Machine-learning estimates, not calculations

| Compound | Symmetry | Case | Functional | Result |
|---|---|---|---|---|
| monoclinic HfO2 | - | In–Hf complex (InHf–HfO) | ML-estimated HSE06 | E_b for (Hf_{O}–In_{Hf})³⁻ from Hf_{O}²⁻ + In_{Hf}⁻ (energy released on pairing) 0.89 eV |
| beta-Ga2O3 | - | Ga–Ge complex (Ga_{i}–Ge_{Ga}) | ML-HSE06 | E_b for (Ge_{Ga}–Ga_{i})²⁺ from Ge_{Ga}⁺ + Ga_{i}⁺ (energy released on pairing) -0.15 eV |
| α-Al2O3 | R-3c, no. 167 | P–Nb complex (PAl–NbAl) | ML-HSE06 | E_b for E_F at midgap (energy released on pairing) -0.23 eV |
| GaN | - | F–Sn complex (F_{i}–Sn_{Ga}) | ML-estimated HSE06 | E_b for (Sn_{Ga}–F_{i})²⁺ from Sn_{Ga}⁺ + F_{i}⁺ (energy released on pairing) -0.59 eV |